Estimates for ideal, clean interfaces

Calculations on Cu3Au(111) on MgO(110) (rock salt structure) with ML-predicted r2SCAN+rVV10 (remark: this method failed a lab check: a work of adhesion's change between two substrates) yield a reversible work per unit area to separate the interface into two free surfaces of 1.55 J/m².
With ML-predicted r2SCAN+rVV10, we obtain for orthorhombic KNbO3(010)/tetragonal Cu2WS4(001) a work per unit area to separate the interface into two free surfaces of 0.31 J/m².
Calculations on Li(110) on ReO3(110) (rhenium trioxide structure) with ML-predicted r2SCAN+rVV10 (remark: this method has passed no lab check, and failed one on pairs that react) yield a reversible work per unit area to separate the interface into two free surfaces of 2.55 J/m².
Calculations on cubic BaSnO3(100)/rhombohedral LiRhO2(10-14) with ML-predicted r2SCAN+rVV10 yield a work per unit area to separate the interface into two free surfaces of 2.78 J/m².
With ML-predicted r2SCAN+rVV10, we obtain for cubic RhSi(111)/cubic PtAl(111) a work per unit area to separate the interface into two free surfaces of 4.35 J/m².
With ML-predicted r2SCAN+rVV10, we obtain for tetragonal FePt(001)/cubic ZrCoBi(100) (remark: this method failed a lab check: work of separation) a work per unit area to separate the interface into two free surfaces of 3.2 J/m².
With ML-predicted r2SCAN+rVV10, we obtain for hexagonal Tm(10-10)/TiO2(101) (I41/amd) (remark: this method failed a lab check: work of separation) a work per unit area to separate the interface into two free surfaces of 3.07 J/m².
With ML-predicted r2SCAN+rVV10, we obtain for tetragonal BaCu2O2(100)/orthorhombic YScO3(110) a work per unit area to separate the interface into two free surfaces of 1.67 J/m².
With ML-predicted r2SCAN+rVV10, we obtain for cubic HfRu(110)/trigonal Mg3Sb2(0001) (remark: this method failed a lab check: work of separation) a work per unit area to separate the interface into two free surfaces of 1.97 J/m².
With ML-predicted r2SCAN+rVV10, we obtain for orthorhombic ZrSi2(001)/cubic HoRh(100) a work per unit area to separate the interface into two free surfaces of 4.13 J/m².
Calculations on F-43m LiZnN(110) on P-3m1 SnSe2(0001) with ML-predicted r2SCAN+rVV10 yield a work per unit area to separate the interface into two free surfaces of 0.64 J/m².
With ML-predicted r2SCAN+rVV10, we obtain for tetragonal Cu2S(101)/cubic AlAs(100) a work per unit area to separate the interface into two free surfaces of 1.25 J/m².
Calculations on tetragonal Ta3B2(100)/cubic YAg(110) with ML-predicted r2SCAN+rVV10 yield a work per unit area to separate the interface into two free surfaces of 2.98 J/m².
With ML-predicted r2SCAN+rVV10, we obtain for cubic Bi2Ir2O7(111)/monoclinic Ir4Si5(10-1) a work per unit area to separate the interface into two free surfaces of 2.4 J/m².
Calculations on hexagonal NbB2(0001)/cubic Cu2O(111) with ML-predicted r2SCAN+rVV10 (remark: this method failed a lab check: work of separation) yield a work per unit area to separate the interface into two free surfaces of 4.1 J/m².
With ML-predicted r2SCAN+rVV10, we obtain for tetragonal Ni2B(101)/rhombohedral SrZrN2(10-14) (remark: this method failed a lab check: work of separation) a work per unit area to separate the interface into two free surfaces of 2.35 J/m².
With ML-predicted r2SCAN+rVV10, we obtain for hexagonal AuSn(10-11)/orthorhombic Pt2Ge3(201) a work per unit area to separate the interface into two free surfaces of 1.69 J/m².
Calculations on TiSi2(010) (Cmcm)/cubic Cu3NbSe4(100) with ML-predicted r2SCAN+rVV10 (remark: this method failed a lab check: work of separation) yield a work per unit area to separate the interface into two free surfaces of 1.48 J/m².
With ML-predicted r2SCAN+rVV10, we obtain for rhombohedral Sb(0001)/cubic NiSi2(111) a work per unit area to separate the interface into two free surfaces of 0.65 J/m².
Calculations on R32 Ni3S2(10-11) on Fm-3m SrF2(110) with ML-predicted r2SCAN+rVV10 (remark: this method failed a lab check: work of separation) yield a work per unit area to separate the interface into two free surfaces of 0.53 J/m².
With ML-predicted r2SCAN+rVV10, we obtain for cubic GdSb(100)/hexagonal Hf(10-10) a work per unit area to separate the interface into two free surfaces of 2.72 J/m².
Calculations on tetragonal CrO2(100)/orthorhombic Mo2C(101) with ML-predicted r2SCAN+rVV10 yield a work per unit area to separate the interface into two free surfaces of 3.03 J/m².
With ML-predicted r2SCAN+rVV10, we obtain for cubic SiC2N4(110)/tetragonal BaHBr(001) a work per unit area to separate the interface into two free surfaces of 0.26 J/m².
With ML-predicted r2SCAN+rVV10, we obtain for cubic SrMg(111)/tetragonal CoPt(100) a work per unit area to separate the interface into two free surfaces of 3.56 J/m².
Calculations on cubic LuIr2(100)/tetragonal Cu2HgGeS4(001) with ML-predicted r2SCAN+rVV10 (remark: this method failed a lab check: work of separation) yield a work per unit area to separate the interface into two free surfaces of 2.69 J/m².
Calculations on AgMg(110) on TaN-ended Ta2N(11−21) (ε-Fe2N structure) with ML-predicted r2SCAN+rVV10 (remark: this method has passed no lab check, and failed one on pairs that react) yield a reversible work per unit area to separate the interface into two free surfaces of 2.31 J/m².
With ML-predicted r2SCAN+rVV10, we obtain for orthorhombic Rb2ZnCl4(010)/cubic ZnS(110) a work per unit area to separate the interface into two free surfaces of 0.37 J/m².
With ML-predicted r2SCAN+rVV10, we obtain for hexagonal AlB2(0001)/tetragonal Sn(101) a work per unit area to separate the interface into two free surfaces of 1.15 J/m².
With ML-predicted r2SCAN+rVV10, we obtain for the Sc-terminated ScB2(0001) (aluminium diboride type)/Sr(111) interface (remark: this method has passed no lab check, and failed one on pairs that react) a reversible work per unit area to separate the interface into two free surfaces of 1.39 J/m².
Calculations on tetragonal YSi2(001)/tetragonal Ni3P(100) with ML-predicted r2SCAN+rVV10 yield a work per unit area to separate the interface into two free surfaces of 3.18 J/m².
With ML-predicted r2SCAN+rVV10, we obtain for tetragonal CaZnF4(001)/orthorhombic ZrO2(100) a work per unit area to separate the interface into two free surfaces of 2.15 J/m².
Calculations on P4/nmm LaCuOS(101) on Pnma PbBr2(001) with ML-predicted r2SCAN+rVV10 yield a work per unit area to separate the interface into two free surfaces of 0.62 J/m².